Estimated by a model fitted to DFT

- Ca2Nb2O7(110) [Fd-3m] on InAs(110) [F-43m]: ML-estimated r2SCAN+rVV10 work of separation 0.38 J/m2
- TaAs(103) [I41md] on Bi(01-12) [R-3m]: ML-estimated r2SCAN+rVV10 work of separation 0.78 J/m2
- HfPdSn(110) [F-43m] on Sb2S3(100) [Pnma]: ML-estimated r2SCAN+rVV10 work of separation 1.72 J/m2
- Pm-3m LuPd(100) on R-3 Mo3Te4(01-12): ML-estimated r2SCAN+rVV10 work of separation 1.84 J/m2
- MnTe(10-10) [P63/mmc] on Ag3PSe4(010) [Pmn21]: ML-estimated r2SCAN+rVV10 work of separation 0.49 J/m2
- Ca3VN3(010) [Cmcm] on InF3(0001) [R-3c]: ML-estimated r2SCAN+rVV10 work of separation 2.01 J/m2
- HfMo2(110) [Fd-3m] on MgSc2S4(110) [Fd-3m]: ML-estimated r2SCAN+rVV10 (remark: this method failed a lab check: work of separation) work of separation 2.33 J/m2
- Ti3AlC(111) [Pm-3m] on YZn(100) [Pm-3m]: ML-estimated r2SCAN+rVV10 work of separation 3.3 J/m2
- Cr3C(010) [Pnma] on Mo(110) [Im-3m]: ML-estimated r2SCAN+rVV10 work of separation 5.91 J/m2
- Cr(100) [Im-3m] on SrSnO3(010) [Pnma]: ML-estimated r2SCAN+rVV10 (remark: this method failed a lab check: work of separation) work of separation 2.72 J/m2
- Mo2GaC(10-12) [P63/mmc] on VN(100) [Fm-3m]: ML-estimated r2SCAN+rVV10 work of separation 2.45 J/m2
- Co(0001) on YAlO3(001) (orthorhombic perovskite structure): ML-estimated r2SCAN+rVV10 (remark: this method failed a lab check: a work of adhesion's change between two substrates) work of separation 1.56 J/m2
- MoB2(10-14) [R-3m] on PtSn(10-10) [P63/mmc]: ML-estimated r2SCAN+rVV10 work of separation 1.81 J/m2
- Zr3Te(100) [I-4] on ScSb(100) [Fm-3m]: ML-estimated r2SCAN+rVV10 work of separation 1.71 J/m2
- R-3m B6P(10-11) on Fm-3m RbF(100): ML-estimated r2SCAN+rVV10 work of separation 0.3 J/m2
- TbTe(100) [Fm-3m] on MoTe2(0001) [P63/mmc]: ML-estimated r2SCAN+rVV10 (remark: this method failed a lab check: work of separation) work of separation 0.56 J/m2